| compound | symmetry | case | functional | remark | result |
|---|---|---|---|---|---|
| Ba6LaNd(BO3)6 | Cmce | - | ML-r²SCAN | - | enthalpy of formation -3.15 eV atom⁻¹ |
| Y4CdFe17W6N12 | Cmm2 | - | ML-r²SCAN | - | bulk modulus B0 196 GPa |
| monoclinic MoO2(010) contact on monoclinic Al2O3(100) | - | - | ML-r²SCAN+rVV10 with HSE06 band edges | this method failed a lab check | Schottky barrier to the conduction band 4.53 eV |
| nickel iridium germanide (NiIr2Ge4) | C2/m | - | ML-r²SCAN | - | bare plasma frequency ωpl 4.22 eV |
| ruthenium arsenide (Ru3As2) | P2_1/m | - | ML-r²SCAN | - | bulk modulus B0 203 GPa |
| La2Sn3As2Pt3O20 | P-1 | - | ML-r²SCAN | - | hole effective mass 5.1 m_0 |
| amorphous Si13Se87 | - | - | ML-r²SCAN+D3 | a learned potential made the glass | energy of formation -0.09 eV atom⁻¹ |
| BaAgSeF | P4/nmm | - | ML-HSE06 | - | ion-clamped dielectric constant 4.91 |
| F2O5 | P21 | O vacancy | ML-r²SCAN with HSE06 band edges | further charges may be stable | E(0/-) - E_VBM 3.63 eV |
| amorphous Ga4Ge19Te37Se40 (at.%) | - | - | an ML model of a learned potential | - | ρ_mass 4.72 g/cm³ |
| manganese fluoride (Mn3F4) | P2/c | - | ML-r²SCAN, with HSE06's ε∞ | - | ε(0) 8.3 |
| monolayer MoSSe (S side down) on Rh(100) | - | - | ML-r²SCAN+rVV10 | - | work per unit area to rigidly separate the interface 1.87 J m-2 |